Estimates, from a fitted model

For each compound: ML-estimated melting point [K]; ML-estimated formation energy [eV per atom]; ML-estimated indentation hardness [gigapascals]; ML-estimated rigidity [GPa]; ML-estimated characteristic Debye temperature [K]
La2C2.8737O0.1512 1900, -0.48, 7.3, 42.9, 343
Nd3Co4Si6 1700, -0.73, 9, 77, 457
C3Se8 490, 0.40, 1.2, 7.5, 161
CuGe2 740, 0.02, 5.0, 39.4, 321
barium molybdenum oxide Ba3MoO6 1900, -2.78, 4.8, 28.2, 266
Rb2MgCl4 860, -2.30, 0.50, 11.0, 222
RbAl3Bi3I19 600, -0.66, 0.76, 5.7, 104
MgAg2 1100, -0.15, 1.5, 23.4, 227